Machine-learning estimates, not calculations

Task: estimate the estimated r²SCAN result for Cr_i migration in corundum Al2O3 (R-3c, No. 167) (net charge 0).
Answer: migration barrier 3 eV

Task: estimate the ML-predicted HSE06 result for Be on Hf's site next to interstitial O in monoclinic HfO2 (P21/c) (remark: shallow levels aren't counted).
Answer: double acceptor level (-/2-) above E_v 1.97 eV

Q: What does estimated HSE06 give for Ge on Ca's site next to Re on Ca's site in CaF2 (Fm-3m)?
A: The E_b for Ge_Ca× + Re_Ca• ⇌ (Ge_Ca–Re_Ca)• (positive = bound) is 0.93 eV.

Q: What does estimated HSE06 give for a Ca–La defect pair (Ca_Ga–La_Ga) in wurtzite GaN?
A: The E_b for neutral defects (positive = bound) is 0.22 eV.

Task: estimate the estimated HSE06 result for a Sb–Mn defect pair (Sb_Si–Mn_i) in diamond cubic Si (Fd-3m, No. 227).
Answer: E_b for Sb_Si• + Mn_i× ⇌ (Sb_Si–Mn_i)• (positive = bound) 0.07 eV

Q: What does ML-estimated HSE06 give for an Ag–N defect pair (Ag_Sn–N_i) in alpha-SnO (P4/nmm, No. 129)?
A: The E_b for p-type limit, E_F = E_v (positive = bound) is 0.61 eV.

Task: estimate the ML-HSE06 result for a H–K defect pair (H_i–K_i) in alpha-quartz SiO2 (P3221, No. 154).
Answer: E_b for H_i′ + K_i• ⇌ (H_i–K_i)× (positive = bound) 1.84 eV

Task: estimate the surrogate HSE06 result for Fe on Al's site next to interstitial H in rhombohedral LaAlO3 (R-3c).
Answer: E_b for neutral defects (positive = bound) 2.5 eV

Task: estimate the ML-estimated HSE06 result for Al on In's site next to Si on O's site in bixbyite In2O3 (Ia-3) (remark: shallow levels aren't counted).
Answer: transition level (6+/4+) below E_c 1.19 eV

Q: What does estimated HSE06 give for a S–Ta defect pair (S_N–Ta_Al) in wurtzite AlN (remark: shallow levels aren't counted)?
A: The double donor level (2+/+) above E_v is 3.41 eV.

Q: What does estimated HSE06 give for a Hf–S defect pair (Hf_Ga–S_As) in ZB GaAs?
A: The E_b for E_F = E_v + E_g/2 (positive = bound) is -0.32 eV.

Q: What does ML-estimated HSE06 give for a Fe–Ge defect pair (Fe_W–Ge_W) in 2H-WS2?
A: The E_b for Fe_W× + Ge_W× ⇌ (Fe_W–Ge_W)× (positive = bound) is -0.03 eV.

Q: What does ML-r²SCAN give for N migration by the vacancy mechanism in SiC (P63mc) (4H, on Si's site, paired with a vacancy of Si, charge -1)?
A: The migration barrier is 5.15 eV.

Q: What does ML-estimated HSE06 give for Ca on Ti's site next to K on Ti's site in rutile TiO2 (P42/mnm)?
A: The E_b for Ca_Ti× + K_Ti• ⇌ (Ca_Ti–K_Ti)• (positive = bound) is 0.93 eV.

Q: What does ML-predicted HSE06 give for a Hf–S defect pair (Hf_Ge–S_O) in alpha-quartz GeO2?
A: The E_b for Hf_Ge× + S_O• ⇌ (Hf_Ge–S_O)• (positive = bound) is 0.2 eV.

Task: estimate the surrogate HSE06 result for a P–vacancy defect pair (P_O–V_O) in monoclinic ZrO2.
Answer: E_b for P_O′ + V_O′ ⇌ (P_O–V_O)′′ (positive = bound) 0.19 eV